Estimated by a model fitted to DFT

Task: estimate the ML-estimated HSE06 result for the Ba_Zn substitutional defect directly beside a single N atom replacing O in crystalline InGaZnO4, with Ga and Zn ordered in rows.
Answer: binding energy (positive if they attract) (Ba_Zn(0) + N_O(+2) → Ba_Zn–N_O(+2)) 0.68 eV